Learned estimates of DFT results for possibly hypothetical materials (not first-principles results):

Al3Cd on amorphous SiO2 by ML-r2SCAN (remark: a learned potential made the glass) -> unrelaxed interfacial separation energy per unit area 0.56 J/m²